Estimates, from a fitted model

# ML-estimated E_g [eV]; ML-estimated enthalpy of formation ΔH_f [eV/atom]
BaAgSbSe3 | 1.57 -0.9
Sr0.7Ba0.3O | 4.87 -3.0
SrNbPO2 | 1.11 -2.5
Zn2.95Cd0.05N2 | 1.30 -0.09
NaSeAsS | 1.95 -0.64
Na2HfTeO6 | 3.63 -2.3
BiOBr0.48I0.52 | 1.84 -1.1
SbBrO | 2.99 -1.1
LuIn1.8Fe1.2S6 | 1.11 -1.1
RuTaO4 | 1.08 -2.2
Li3Ag3As2 | 0.75 -0.38
strontium lutetium oxide | 5.36 -3.7
Ba6Ti4MnMo2O22 | 2.21 -3.0
Mn7(GeO3)5 | 3.57 -2.0
Gd0.5Nd0.5N | 1.20 -1.7
K3AgTe13 | 0.87 -0.35